TiAl2O5 (Cmcm), F substitutional on O (F_{O}) by ML-HSE (remark: further charges may be stable) => charge-state transition level (0/1+) referenced to the VBM 3.78 eV
Ba2MgO3 (Imm2), Al substitutional on Ba (Al_{Ba}) by ML-DD-RSH-CAM (remark: further charges may be stable) => charge-state transition level (0/1+) referenced to the VBM 4.73 eV
KAlTe2 (C2/c), V on Al's site by ML-HSE (remark: further charges may be stable) => charge-state transition level (0/1+) referenced to the VBM 0.19 eV
IrPTe (Pbca), Se substitutional on P (Se_{P}) by ML-HSE (remark: further charges may be stable) => charge-state transition level (0/1+) referenced to the VBM 1.39 eV
InGaO3 (R-3), interstitial H by ML-DD-RSH-CAM (remark: further charges may be stable) => charge-state transition level (0/1+) referenced to the VBM 4.57 eV
spinel Al2MgS4, Al antisite on the Mg site (Al_{Mg}) by ML-HSE (remark: further charges may be stable) => charge-state transition level (0/1+) referenced to the VBM 3.59 eV
CsAlS2 (C2/c), S on Al's site by ML-HSE (remark: further charges may be stable) => charge-state transition level (0/1+) referenced to the VBM 1.26 eV
WO2Cl2 (Pmc21), Br on O's site by ML-HSE (remark: further charges may be stable) => charge-state transition level (0/1+) referenced to the VBM 2.39 eV